Within ML-r²SCAN, a neutral S vacancy in KAlP2S7 [C2] (S-rich) is found to have an energy of formation of 1.0 eV.
Within ML-r²SCAN, V_Sn⁰ in Ge₃KSn₂ [P2₁/m] (Sn-rich conditions) is found to have an energy of formation of 1.3 eV.
V_S⁰ in B₃BaLiS₆ [Pbam] (S-rich conditions) was studied in ML-r²SCAN+rVV10, where its energy of formation equals 3.1 eV.
V_Sn⁰ in Ni₅Sn₁₉Sr₁₀ [Immm] (Sn-rich conditions) was studied in ML-r²SCAN, where its energy of formation equals 0.8 eV.